Calculated results with some random noise added

beta-Si3N4 (P63/m), Mg on Si's site next to Si on N's site by approximate HSE -> pair binding energy (Mg_{Si}[0] + Si_{N}[+1] -> (Mg_{Si}–Si_{N})[+1], energy released on pairing) 5.44 eV
cubic indium phosphide (F-43m), indium-site tin paired with indium-site cadmium by approximate HSE -> pair binding energy (neutral defects, energy released on pairing) 1.35 eV
4H-silicon carbide, carbon vacancy paired with carbon-site oxygen by approximate HSE -> pair binding energy (O_{C}[+2] + V_{C}[0] -> (O_{C}–V_{C})[+2], energy released on pairing) 1.14 eV
zircon-type hafnium silicate, diffusion of interstitial nickel, +2 charge state, unpaired electrons: 2 by approximate r²SCAN -> migration energy barrier along the [0 0 1] direction 0.97 eV
baddeleyite (zirconia), oxygen vacancy paired with oxygen-site nitrogen by approximate HSE -> E(+1/+4) - E_VBM 1.45 eV
hexagonal lanthanum oxide (P-3m1), lanthanum-site yttrium paired with oxygen-site nitrogen by approximate HSE (remark: the host may rearrange around N_O–Y_La(+3); the host may rearrange around N_O–Y_La(+2)) -> E(+2/+3) - E_VBM 1.52 eV
InGaZnO4 (P2/m), N on O's site next to Sn on Ga's site, an ordered alloy by approximate HSE -> pair binding energy (neutral defects, energy released on pairing) 1.56 eV
orthorhombic hafnium oxide (Pca21), hafnium vacancy paired with oxygen-site fluorine by approximate HSE (remark: F_O–v_Hf(+1) can rearrange into a lower defect; the host may rearrange around F_O–v_Hf(+1); F_O–v_Hf can rearrange into a lower defect; v_Hf(0) can rearrange into a lower defect; the host may rearrange around v_Hf(0); v_Hf can rearrange into a lower defect) -> pair binding energy (F_{O}[+1] + V_{Hf}[0] -> (F_{O}–V_{Hf})[+1], energy released on pairing) 0.71 eV
wurtzite AlN (P63mc), Zr on Al's site next to a vacancy of N by approximate HSE -> pair binding energy (Zr_{Al}[+1] + V_{N}[+1] -> (Zr_{Al}–V_{N})[+2], energy released on pairing) -0.23 eV
beta-gallium oxide, gallium vacancy paired with gallium-site tin by approximate HSE (remark: Sn_Ga–v_Ga(+2) can rearrange into a lower defect; the host may rearrange around Sn_Ga–v_Ga(+2); Sn_Ga–v_Ga can rearrange into a lower defect; v_Ga(+1) can rearrange into a lower defect; the host may rearrange around v_Ga(+1); v_Ga can rearrange into a lower defect) -> pair binding energy (Sn_{Ga}[+1] + V_{Ga}[+1] -> (Sn_{Ga}–V_{Ga})[+2], energy released on pairing) 0.8 eV
α-quartz SiO2 (P3221), Zr on Si's site next to interstitial F by approximate HSE (remark: Zr_Si–F_i can rearrange into a lower defect) -> E(-1/0) - E_VBM 2.33 eV
alpha-alumina (R-3c), hydrogen interstitial paired with aluminum-site germanium by approximate HSE (remark: some electrons of Ge_Al(-3) may be the host's own) -> pair binding energy (Fermi energy at the conduction band edge, energy released on pairing) 0.27 eV
Si (Fd-3m), C migration by the interstitial mechanism, diamond-cubic, charge 0 by approximate r²SCAN -> migration barrier in all three dimensions 0.46 eV
alpha-gallium nitride, nitrogen-site carbon paired with gallium-site aluminum by approximate HSE -> E(-1/0) - E_VBM 0.57 eV
α-beryllium oxide, beryllium vacancy paired with beryllium-site lithium by approximate HSE (remark: Li_Be–v_Be can rearrange into a lower defect) -> pair binding energy (Li_{Be}[-1] + V_{Be}[-1] -> (Li_{Be}–V_{Be})[-2], energy released on pairing) -0.56 eV
zinc-blende gallium arsenide (F-43m), gallium-site magnesium paired with gallium-site copper by approximate HSE -> pair binding energy (Fermi energy at the conduction band edge, energy released on pairing) -0.97 eV